Estimates for ideal, clean interfaces

Sr<sub>2</sub>Nb<sub>2</sub>O<sub>7</sub>(010)/ZnSiAs<sub>2</sub>(101) interface by ML-estimated r2SCAN+rVV10 -> work of separation 0.48 J/m²
CoSi(110)/Sb<sub>2</sub>Te(0001) interface by ML-estimated r2SCAN+rVV10 -> work of separation 0.84 J/m²
Fm-3m Ir(111) on P-3m1 Nd2O2Se(01-11) by ML-estimated r2SCAN+rVV10 (remark: this method failed a lab check: work of separation) -> work of separation 1.52 J/m²
Pm-3n V3Sb(100) on P6/mmm ZrB2(10-11) by ML-estimated r2SCAN+rVV10 -> work of separation 3.67 J/m²
MgO(100)/SnF<sub>4</sub>(001) interface by ML-estimated r2SCAN+rVV10 -> work of separation 0.53 J/m²
I4/mmm Pt2Si(100) on R-3m Ba2PCl(0001) by ML-estimated r2SCAN+rVV10 (remark: this method failed a lab check: work of separation) -> work of separation 0.65 J/m²
P21/c La2SiO5(100) on R-3m RbSmO2(10-14) by ML-estimated r2SCAN+rVV10 -> work of separation 1.17 J/m²
Fd-3m LaPt2(110) on Fd-3m NdPt2(110) by ML-estimated r2SCAN+rVV10 -> work of separation 3.57 J/m²
IrGe(011)/AlInP<sub>2</sub>(001) [zincblende (100)] interface by ML-estimated r2SCAN+rVV10 (remark: this method failed a lab check: work of separation) -> work of separation 1.72 J/m²
Zr<sub>3</sub>O(0001)/TiIr<sub>3</sub>(111) interface by ML-estimated r2SCAN+rVV10 -> work of separation 5.44 J/m²
PdAs<sub>2</sub>(111)/GaPO<sub>4</sub>(0001) interface by ML-estimated r2SCAN+rVV10 (remark: this method failed a lab check: work of separation) -> work of separation 1.52 J/m²
InGaAs<sub>2</sub>(100) [zincblende (110)]/Y<sub>3</sub>TaO<sub>7</sub>(100) interface by ML-estimated r2SCAN+rVV10 -> work of separation 0.87 J/m²
Nb<sub>2</sub>GaC(10-10)/Ni<sub>2</sub>Ge(101) interface by ML-estimated r2SCAN+rVV10 -> work of separation 2.55 J/m²
Sr<sub>4</sub>As<sub>2</sub>O(001)/BaHCl(001) interface by ML-estimated r2SCAN+rVV10 -> work of separation 0.24 J/m²
NiAs(10-10)/Ba<sub>3</sub>As<sub>14</sub>(010) interface by ML-estimated r2SCAN+rVV10 (remark: this method failed a lab check: work of separation) -> work of separation 0.55 J/m²
SnF<sub>3</sub>(111)/B<sub>6</sub>As(0001) interface by ML-estimated r2SCAN+rVV10 -> work of separation 1.89 J/m²